Properties predicted by machine learning for materials that may not exist (not calculations):

ML-DFT (r2SCAN) run on CaBaNi10 [Pmmm] finished: spin polarization P of the electric current = 24 %
ML-DFT (r2SCAN) run on LuAlV8Ga2 [P1] finished: spin polarization P of the electric current = 1 %
ML-DFT (r2SCAN) run on La8IrPd2 intermetallic [C2/m] finished: spin polarization P of the electric current = 4 %
ML-DFT (r2SCAN) run on cobalt niobium sulfide Co5NbS8 [F-43m] finished: spin polarization P of the electric current = 91 %
ML-DFT (r2SCAN) run on Pd4SrNi15 intermetallic [P4/mmm] finished: spin polarization P of the electric current = 52 %
ML-DFT (r2SCAN) run on WMnCu6 intermetallic [P4/mmm] finished: spin polarization P of the electric current = 1 %
ML-DFT (r2SCAN) run on Ni2Sn intermetallic [I4/mmm] finished: spin polarization P of the electric current = 28 %
ML-DFT (r2SCAN) run on molybdenum manganese phosphide MoMnP [Pnma] finished: spin polarization P of the electric current = -7 %